Surrogate-model predictions for real and hypothetical materials (not calculations):

[ML-r2SCAN+rVV10] (100)-oriented C10H12N8O4 surface in C2/c, #15, from the bulk band edges: ionization energy = 5.75 eV
[ML-HSE06] (010)-oriented Ca4Mg(CN2)4F2 surface in Cm, #8, from the bulk band edges: ionization energy = 5.84 eV
[ML-r²SCAN] Hf2RuPdBi2 in I-42d, (001) surface, from the bulk band edges: ionization energy = 4.02 eV
[ML-HSE06] (201)-oriented Ta2Te2O11 surface in Pnma, #62, from the bulk band edges: ionization energy = 8.93 eV
[ML-r²SCAN] (10-14)-oriented Ge2TeBr2 surface in R-3m, #166, from the bulk band edges: ionization energy = 5.34 eV
[ML-HSE06] (010)-oriented Nd(SeO3)Br surface in Pnma, #62, from the bulk band edges (remark: 4f levels left out): ionization energy = 7.90 eV
[ML-r²SCAN] C20H30N2O6P2 in P-1, (111) surface, from the bulk band edges: ionization energy = 5.78 eV
[ML-r²SCAN] (100)-oriented CrW3O12 surface in P1, #1, from the bulk band edges: ionization energy = 8.76 eV
[ML-HSE06] Sr6O5S in C2/m, (010) surface, from the bulk band edges: ionization energy = 4.44 eV
[ML-r²SCAN] NaSr3Ag2S3F3 in P4/nmm, (101) surface, from the bulk band edges: ionization energy = 4.16 eV
[ML-HSE06] GeSi3O8 in P3221, (10-11) surface, from the bulk band edges: ionization energy = 9.73 eV
[ML-r2SCAN+rVV10] (110)-oriented MgCd2As2 surface in Ibca, #73, from the bulk band edges: ionization energy = 4.62 eV
[ML-HSE06] Ag2HfO3 in R3c, (11-20) surface, from the bulk band edges: ionization energy = 6.31 eV
[ML-r²SCAN] (001)-oriented BaZn4O5 surface in P21, #4, from the bulk band edges: ionization energy = 4.73 eV
[ML-r²SCAN] La3AgO5 in I4132, (100) surface, from the bulk band edges: ionization energy = 3.92 eV
[ML-r2SCAN+U] SrMn2O3 in Immm, (010) surface, from the bulk band edges: ionization energy = 3.94 eV
[ML-HSE06] (10-10)-oriented SrLa2O4 surface in P63, #173, from the bulk band edges: ionization energy = 5.16 eV
[ML-r²SCAN] KGdP4O12 in C2/c, (111) surface, from the bulk band edges: ionization energy = 7.77 eV
[ML-HSE06] AgCrP2O7 in P21/c, (102) surface, from the bulk band edges: ionization energy = 7.88 eV
[ML-HSE06] (010)-oriented Ti3(AsO4)4(O2)2 surface in P-1, #2, from the bulk band edges: ionization energy = 9.78 eV
[ML-HSE06] (001)-oriented TlScGeSe3 surface in P21/m, #11, from the bulk band edges: ionization energy = 4.36 eV
[ML-r²SCAN] Zr(BH4)4 in P-43m, (310) surface, from the bulk band edges: ionization energy = 8.28 eV
[ML-r²SCAN] (001)-oriented ordered Mg0.75Zn0.25O surface in Pmmm, #47, from the bulk band edges: ionization energy = 5.20 eV
[ML-HSE06] (150)-oriented CsPN2 surface in Cmce, #64, from the bulk band edges: ionization energy = 4.03 eV